Machine-learning estimates, not calculations

{"compound": "P63/mmc Hf(0001) on I4/mmm La2BiO2(103)", "method": "ML-estimated r²SCAN+rVV10", "interface separation energy [J m⁻²]": 2.3}
{"compound": "Y2C(0001)/AuSn(0001)", "method": "ML-estimated r²SCAN+rVV10", "interface separation energy [J m⁻²]": 2.9}
{"compound": "Pd(111) on Si3N4(0001) (α-silicon nitride structure)", "method": "ML-estimated r²SCAN+rVV10", "remark": "this method failed its lab check", "work of interfacial separation per unit area [J m⁻²]": 2}
{"compound": "ZrMo2(111)/TiIr3(110)", "method": "ML-estimated r²SCAN+rVV10", "interface separation energy [J m⁻²]": 5.8}
{"compound": "Li(100)/YTaO4(010)", "method": "ML-estimated r²SCAN+rVV10", "remark": "this method failed a lab check: work of separation", "interface separation energy [J m⁻²]": 0.9}
{"compound": "Cu3Al(100)/ZnWO4(010)", "method": "ML-estimated r²SCAN+rVV10", "remark": "this method failed a lab check: work of separation", "interface separation energy [J m⁻²]": 1.2}
{"compound": "P213 CoSi(100) on P4/mmm PdHg(110)", "method": "ML-estimated r²SCAN+rVV10", "interface separation energy [J m⁻²]": 2.4}
{"compound": "Fe(110)/BaS3(100)", "method": "ML-estimated r²SCAN+rVV10", "remark": "this method failed a lab check: work of separation", "interface separation energy [J m⁻²]": 2.5}
{"compound": "CoPt(001)/W2C(111)", "method": "ML-estimated r²SCAN+rVV10", "interface separation energy [J m⁻²]": 4.7}
{"compound": "LiO(0001)/ZnO(0001)B", "method": "ML-estimated r²SCAN+rVV10", "interface separation energy [J m⁻²]": 1.7}
{"compound": "LaGa2(10-11)/TiTe2(0001)", "method": "ML-estimated r²SCAN+rVV10", "interface separation energy [J m⁻²]": 0.9}
{"compound": "DyH2(111)/Ga2S3(010)", "method": "ML-estimated r²SCAN+rVV10", "remark": "this method failed a lab check: work of separation", "interface separation energy [J m⁻²]": 1.1}
{"compound": "La2O2S(0001)/LiI(100)", "method": "ML-estimated r²SCAN+rVV10", "interface separation energy [J m⁻²]": 0.5}
{"compound": "LaZn(110)/Li2PdO2(001)", "method": "ML-estimated r²SCAN+rVV10", "remark": "this method failed a lab check: work of separation", "interface separation energy [J m⁻²]": 1.5}
{"compound": "TaB(010)/Ba2ZrO4(001)", "method": "ML-estimated r²SCAN+rVV10", "remark": "this method failed a lab check: work of separation", "interface separation energy [J m⁻²]": 1.3}
{"compound": "Pnma CoB(110) on Fm-3m NbN(100)", "method": "ML-estimated r²SCAN+rVV10", "interface separation energy [J m⁻²]": 3.1}
{"compound": "Ni(100)/GaP(110)", "method": "ML-estimated r²SCAN+rVV10", "remark": "this method failed a lab check: work of separation", "interface separation energy [J m⁻²]": 3.1}
{"compound": "SrSb2O6(10-11)/cubic HfO2(110)", "method": "ML-estimated r²SCAN+rVV10", "interface separation energy [J m⁻²]": 2}
{"compound": "MnPd(101)/TaN(10-10) [P-62m]", "method": "ML-estimated r²SCAN+rVV10", "interface separation energy [J m⁻²]": 3.6}
{"compound": "YbPd(111)/Na3Sb(0001)", "method": "ML-estimated r²SCAN+rVV10", "remark": "this method failed a lab check: work of separation", "interface separation energy [J m⁻²]": 1.4}
{"compound": "BaAg2(011)/cubic TaN(100)", "method": "ML-estimated r²SCAN+rVV10", "interface separation energy [J m⁻²]": 1}
{"compound": "Cu3Sn(001)/Ag2BaS2(0001)", "method": "ML-estimated r²SCAN+rVV10", "remark": "this method failed a lab check: work of separation", "interface separation energy [J m⁻²]": 1.1}
{"compound": "Nb5N6(0001)/t-HfO2(100)", "method": "ML-estimated r²SCAN+rVV10", "remark": "this method failed a lab check: work of separation", "interface separation energy [J m⁻²]": 2.1}
{"compound": "Pnma PtSi(100) on Fm-3m Th(111)", "method": "ML-estimated r²SCAN+rVV10", "interface separation energy [J m⁻²]": 3.6}
{"compound": "Mo2N(101)/Au(110)", "method": "ML-estimated r²SCAN+rVV10", "interface separation energy [J m⁻²]": 4.3}
{"compound": "HfN(100)/BaAgP(10-10)", "method": "ML-estimated r²SCAN+rVV10", "remark": "this method failed a lab check: work of separation", "interface separation energy [J m⁻²]": 1}
{"compound": "SrPd2(100)/HfMo2(110)", "method": "ML-estimated r²SCAN+rVV10", "interface separation energy [J m⁻²]": 3.3}
{"compound": "Fm-3m Yb(111) on P63/mmc Na3P(0001)", "method": "ML-estimated r²SCAN+rVV10", "remark": "this method failed a lab check: work of separation", "interface separation energy [J m⁻²]": 0.8}
{"compound": "Pt(111)–HfC(001) (rock salt structure) interface", "method": "ML-estimated r²SCAN+rVV10", "remark": "this method has passed no lab check, and failed one on pairs that react", "work of interfacial separation per unit area [J m⁻²]": 3.6}
{"compound": "IrSi(011)/LiPd(0001)", "method": "ML-estimated r²SCAN+rVV10", "interface separation energy [J m⁻²]": 2.8}
{"compound": "KZnF3(100)/NaI(100)", "method": "ML-estimated r²SCAN+rVV10", "interface separation energy [J m⁻²]": 0.4}
{"compound": "FeRh(110)/Sc2O3(110)", "method": "ML-estimated r²SCAN+rVV10", "remark": "this method failed a lab check: work of separation", "interface separation energy [J m⁻²]": 1.5}